Q: What does ML-r2SCAN+rVV10 with HSE06 band edges give for CaZn2As2(10-11) covered by TaN(11-20) (P-62m) (remark: this method failed a lab check)?
A: The n-type SBH is 1.47 eV.

Task: estimate the ML-r2SCAN+rVV10 result for amorphous Co35Ta33Zr25Y7 oxide (remark: a learned potential made the glass).
Answer: modulus of elasticity 107 GPa